Estimates, from a fitted model

# ML-estimated band gap [eV]; ML-estimated thermal conductivity [W/m·K]; ML-estimated energy of formation [eV per atom]; ML-estimated melting point T_m [K]
Pr2CdS4 is 2.31 1.6 -1.89 1700
Cs2Ga2Se0.2S4.8 is 3.00 0.8 -1.18 1000
CaGa2GeSe6 is 2.34 0.8 -0.93 1100
Cs5La3Zn3S10 is 3.52 0.8 -1.75 1400
Rb2PtBr4I2 [I4/mmm] is 1.52 0.53 -1.06 720
LaSeI is 2.93 1.0 -2.06 1500
Sm3MoO7 is 1.81 1.5 -3.29 2000
Tl2FeGeSe4 is 1.20 0.55 -0.40 910